Machine-learning estimates, not calculations

With surrogate HSE06, we obtain for a complex of Ca substituting for Al and P occupying one N site at nearest-neighbour separation in wurtzite AlN (remark: shallow levels aren't counted) a +3/+2 level, VBM-referenced of 0.95 eV.
With estimated HSE06, we obtain for substitutional tin on the aluminum sublattice beside a rhenium atom occupying an aluminum site in α-Al2O3 [R-3c] (remark: shallow levels aren't counted) a -2/-3 thermodynamic level (from VBM) of 7.63 eV.
With ML-HSE06, we obtain for an extra, interstitial Fe atom beside C at a Zr site in HfZrO4 [Pc] (an ordered alloy) (remark: shallow levels aren't counted) a -2/-4 ionization level above the VBM of 4.88 eV.
Calculations on I on the O sublattice as a nearest neighbour of La at a site normally held by Hf in monoclinic HfO2 with ML-estimated HSE06 (remark: shallow levels aren't counted) yield a transition level above valence band (+2/0) of 1.37 eV.
Calculations on substitutional Ga on the Si sublattice next to Zr on the Si site in β-Si3N4 with ML-estimated HSE06 (remark: shallow levels aren't counted) yield a position of the -1/-2 level above the VBM of 5.05 eV.
With ML-estimated HSE06, we obtain for Hf at a site normally held by Ge immediately neighbouring Mo on the Ge sublattice in quartz-type GeO2 (remark: shallow levels aren't counted) a E(+2/+1) − E_VBM of 2.62 eV.
With surrogate HSE06, we obtain for the first-neighbour pair formed by a single Se atom replacing C and Be on the Si sublattice in 3C-SiC (remark: shallow levels aren't counted) a +1/0 charge-state transition energy above the VBM of 0.2 eV.
With ML-estimated HSE06, we obtain for Li substituting for Mo in the first coordination shell of the O_i defect in molybdenite (MoS2) [P63/mmc] (remark: shallow levels aren't counted) a transition level above valence band (0/-1) of 0.28 eV.
Calculations on Ag on Zn's site next to Cd on Zn's site in zinc-blende ZnS [F-43m] with ML-predicted HSE06 (remark: shallow levels aren't counted) yield a (0/-1) level measured from the valence band maximum of 0.7 eV.
With estimated HSE06, we obtain for a complex of an In atom occupying a Ga site and Sb at a Ga site in zinc-blende GaP (remark: shallow levels aren't counted) a ε(+2/0) referenced to the valence band edge of 1.27 eV.
Calculations on a Na interstitial beside interstitial H in bixbyite Sc2O3 with ML-predicted HSE06 (remark: shallow levels aren't counted) yield a +2/0 thermodynamic level (from VBM) of 3.47 eV.
With estimated HSE06, we obtain for C on O's site next to interstitial O in alpha-quartz SiO2 [P3221] (remark: shallow levels aren't counted) a transition level above valence band (-1/-2) of 6.69 eV.